Output of a DFT surrogate for possibly hypothetical materials (not calculations)

amorphous silicon tungsten oxynitride (W/(Si+W) = 0.12, N/(N+O) = 0.12) was studied in ML-r²SCAN with HSE06's shift (remark: a learned potential made the glass; this method failed a lab check), where its estimated optical band gap (Tauc) equals 4.42 eV.